Estimates, from a fitted model

Columns: ML-estimated band gap E_g [eV]; ML-estimated volume per atom [Å³]; ML-estimated formation enthalpy [eV/atom]
Ga0.07In1.93S3, 2.23 23.2 -0.75
CdK2I4, 3.61 42.5 -1.29
PbRbLa5O9, 3.84 17.72 -3.16
Rb3ErAs2S8 [No. 15], 2.28 28.7 -1.06
FeGa2.7Al0.3, 0.39 15.80 -0.21
Sr0.99Li0.01C2, 3.17 19.11 -0.14
Na3SBr, 3.46 24.8 -1.47
B0.98Al0.02 [No. 225], 1.77 7.53 -0.06
Ga3YS6, 2.90 21.7 -1.31
Hg0.85Be0.15Te, 0.30 31.6 -0.20
BiTbS2O, 1.02 21.2 -1.83
Cu1.4Al0.9Se1.6, 2.36 19.60 -0.63
ZnEuGeSe4, 2.15 26.3 -1.09
CsHoSe2 [R-3m], 3.06 31.8 -1.99
RuBa3O5, 0.74 16.68 -2.48
Ag2BaSiTe4 [No. 23], 1.30 31.3 -0.63
ScRbTeSe4, 1.46 29.3 -1.03
K3Sb0.46Bi1.54Cl9, 2.79 30.4 -1.53
Te0.26Se0.74, 1.36 27.9 -0.01
Al5O3Br, 2.01 15.02 -1.94
EuCO2.97S0.03, 2.72 13.03 -2.51
C0.1005Ir0.5695Se2, 1.15 21.7 -0.28
Gd8Sb2S15, 2.07 22.7 -1.89
ZnRb2Ge3S8, 3.23 25.9 -0.86